Surrogate-model predictions

## Fm-3m ZrN(100)/Pm-3m BaNbO3(100) junction
surrogate r2SCAN+rVV10 results
work of interfacial separation: 1.68 J m⁻²

## C2/m Ni3Sn4(20-1)/Fm-3m La(100) junction
surrogate r2SCAN+rVV10 results
work of interfacial separation: 2.8 J m⁻²

## P4/mmm MnAl(201)/I4/mcm Ta2B(211) junction
surrogate r2SCAN+rVV10 results
work of interfacial separation: 3.89 J m⁻²

## P4/nmm InBi(001)/Fm-3m MgO(100) junction
surrogate r2SCAN+rVV10 results
remark: this method failed a lab check: work of separation
work of interfacial separation: 0.34 J m⁻²

## Cmcm NiB(111)/R-3m RbLuS2(10-11) junction
surrogate r2SCAN+rVV10 results
remark: this method failed a lab check: work of separation
work of interfacial separation: 0.47 J m⁻²

## R-3c Al2O3(0001)/P4/nmm CaHI(001) junction
surrogate r2SCAN+rVV10 results
work of interfacial separation: 0.32 J m⁻²

## P4/nmm LaOF(001)/I4/mmm Ba3In2O6(001) junction
surrogate r2SCAN+rVV10 results
work of interfacial separation: 1.3 J m⁻²

## I4/mmm Sr4P2O(101)/P42/mnm CoF2(100) junction
surrogate r2SCAN+rVV10 results
work of interfacial separation: 1.26 J m⁻²

## Pm-3n Mo3Ge(100)/R-3m GaGeTe(0001) junction
surrogate r2SCAN+rVV10 results
remark: this method failed a lab check: work of separation
work of interfacial separation: 1.46 J m⁻²

## Fm-3m ScSb(100) on Pnnm CaBr2(100)
surrogate r2SCAN+rVV10 results
remark: this method failed a lab check: work of separation
work of interfacial separation: 0.46 J m⁻²

## I-42m Cu2HgGeS4(110)/Fd-3m La2Zr2O7(110) junction
surrogate r2SCAN+rVV10 results
work of interfacial separation: 0.65 J m⁻²

## Ni(111) on AlF3(10−10) (rhombohedral trifluoride structure)
surrogate r2SCAN+rVV10 results
remark: this method failed a lab check: a work of adhesion's change between two substrates
work of separation (WoS): 0.75 J m⁻²

## P63/mmc Cd(10-10)/Pmc21 AlGaN2(100) [wurtzite (11-20)] junction
surrogate r2SCAN+rVV10 results
remark: this method failed a lab check: work of separation
work of interfacial separation: 1.13 J m⁻²

## Pm-3n Mo3Ga(110)/Fm-3m NaBr(100) junction
surrogate r2SCAN+rVV10 results
remark: this method failed a lab check: work of separation
work of interfacial separation: 0.98 J m⁻²

## Sn-terminated Ti2SnC(0001)/TiAl(101) interface
surrogate r2SCAN+rVV10 results
remark: this method has passed no lab check, and failed one on pairs that react
work of separation (WoS): 2.8 J m⁻²

## P6/mmm ScB2(0001)/Fm-3m Pt(100) junction
surrogate r2SCAN+rVV10 results
work of interfacial separation: 6.26 J m⁻²

## P4/mmm FePt(001)/I4/m Zr5Te4(110) junction
surrogate r2SCAN+rVV10 results
work of interfacial separation: 2.09 J m⁻²

## I4/mmm MoSi2(001)/P63/mmc TiSe(10-10) junction
surrogate r2SCAN+rVV10 results
work of interfacial separation: 1.41 J m⁻²

## RuAl(110) on Ti-ended PbTiO3(100) (tetragonal perovskite structure)
surrogate r2SCAN+rVV10 results
remark: this method failed a lab check: a work of adhesion's change between two substrates
work of separation (WoS): 1.88 J m⁻²

## Cmcm YSi(010)/Pm-3m Ca3PN(110) junction
surrogate r2SCAN+rVV10 results
remark: this method failed a lab check: work of separation
work of interfacial separation: 1.28 J m⁻²

## C2/m Nb2Se(001)/P-3m1 PtTe2(0001) junction
surrogate r2SCAN+rVV10 results
work of interfacial separation: 0.64 J m⁻²

## Pa-3 CuS2(110)/P21/m ZrTe3(001) junction
surrogate r2SCAN+rVV10 results
work of interfacial separation: 0.35 J m⁻²

## P63/mmc Ti2GaN(0001)/F-43m SiC(111)B junction
surrogate r2SCAN+rVV10 results
remark: this method failed a lab check: work of separation
work of interfacial separation: 6.27 J m⁻²

## Pm-3m PrCd(111)/Fm-3m ZrC(100) junction
surrogate r2SCAN+rVV10 results
work of interfacial separation: 1.77 J m⁻²